SrCoAl4As2 (space group R-3m) by ML-r2SCAN → E_coh per atom 3.9 eV per atom
Sc13Zn8InCo2 (space group P-6m2) by ML-r2SCAN → lowest plasmon energy 13 eV
Na3Sb (space group Fm-3m) by ML-HSE06 → estimated Eg^dir (with SOC) 1.0 eV
IrSbP (space group P21/c), nitrogen-for-phosphorus substitution, at the defect's most favorable μ limit by ML-r2SCAN with HSE06 band edges (remark: further charges may be stable) → formation energy (charge -1, Fermi level at VBM) 4.3 eV
K3CaPu2O9 (space group Cm) by ML-r2SCAN shifted to the HSE06 gap → ideal PCE at 0.5 μm absorber thickness (direct transitions only) 10 %
amorphous Ta34Ti27La24Mo15 oxide by ML-r2SCAN with HSE06's shift (remark: a learned potential made the glass; this method failed a lab check) → index of refraction (n) for 633 nm light 2.13
Na4Ca2Mg2GePt8 (space group Pmmn) by ML-vdW-DF3-opt2 → magnetic moment per atom 0.00 Bohr magnetons per atom
Hf3CoGa3Ge2 (space group P-62m) by ML-r2SCAN → ρ 11 g/cm³
MgSrCd2Se4 (space group I-42m) by ML-r2SCAN+rVV10 and r2SCAN → highest electromechanical coupling constant K² (thickness mode) 2.4 %
CaMg2AgSc4 (space group R-3m) by ML-r2SCAN → absorption cross section per unit volume of a small sphere in water from 700 to 1350 nm 6.6 μm²/μm³
IrGe2 (space group Fddd) by ML-r2SCAN → θ_Debye 299 K
Ba2Pd4Sc3 (space group Cmce) by ML-r2SCAN → ρλ product along the least favorable axis 36 ×10⁻¹⁶ Ω m²